ML estimates for materials that may not exist.

With ML-r2SCAN+rVV10, we obtain for CuZn (110) on LaAlO<sub>3</sub> (11−20) (rhombohedral perovskite structure) (remark: this method failed a lab check) an interface separation energy of 0.97 J/m^2.